Properties predicted by machine learning for known or invented materials:

Within ML-DFT (r2SCAN), YAgCo (P63/mmc) is found to have a cohesive energy of 4.0 eV per atom.